Machine-learning estimates, not calculations

{"formula": "LaZn(110)/Mo2B(211)", "xc": "ML-r2SCAN+rVV10", "work of separation [J/m²]": 3.13}
{"formula": "TmIn3(111)/Ni2B(101)", "xc": "ML-r2SCAN+rVV10", "work of separation [J/m²]": 3.06}
{"formula": "SmRh(111)/rhombohedral Al2O3(0001)", "xc": "ML-r2SCAN+rVV10", "remark": "this method failed a lab check: work of separation", "work of separation [J/m²]": 2.88}
{"formula": "Os(0001)/Ni3Ge(111)", "xc": "ML-r2SCAN+rVV10", "work of separation [J/m²]": 4.77}
{"formula": "Cu3Al(100)/Pt2Te3(0001)", "xc": "ML-r2SCAN+rVV10", "work of separation [J/m²]": 1.13}
{"formula": "Im-3m Nb(111) on R-3m RbHoSe2(10-11)", "xc": "ML-r2SCAN+rVV10", "remark": "this method failed a lab check: work of separation", "work of separation [J/m²]": 1.32}
{"formula": "Pm-3m Ti3InN(100) on P4/nmm CaHBr(001)", "xc": "ML-r2SCAN+rVV10", "remark": "this method failed a lab check: work of separation", "work of separation [J/m²]": 0.32}
{"formula": "tetragonal BaTiO3(100)/Bi2Al4O9(001)", "xc": "ML-r2SCAN+rVV10", "work of separation [J/m²]": 0.96}
{"formula": "Ni3Si(111)/Ti(0001)", "xc": "ML-r2SCAN+rVV10", "work of separation [J/m²]": 5.18}
{"formula": "Ni3N(10-11)/InPO4(112)", "xc": "ML-r2SCAN+rVV10", "remark": "this method failed a lab check: work of separation", "work of separation [J/m²]": 1.63}
{"formula": "CuInSe2(101)/NbFeSb(110)", "xc": "ML-r2SCAN+rVV10", "work of separation [J/m²]": 1.62}
{"formula": "SrZn2As2(0001)/Ba2ZrS4(001)", "xc": "ML-r2SCAN+rVV10", "work of separation [J/m²]": 0.73}
{"formula": "Cr3C2(001)/FeAl3Si2(001)", "xc": "ML-r2SCAN+rVV10", "work of separation [J/m²]": 3.79}
{"formula": "Pd3P2S8(0001)/GaP(111)A", "xc": "ML-r2SCAN+rVV10", "work of separation [J/m²]": 0.27}
{"formula": "Sr(10-10)/IrO2(110)", "xc": "ML-r2SCAN+rVV10", "work of separation [J/m²]": 3.82}
{"formula": "YB4(100)/trigonal La2O3(01-11)", "xc": "ML-r2SCAN+rVV10", "remark": "this method failed a lab check: work of separation", "work of separation [J/m²]": 1.49}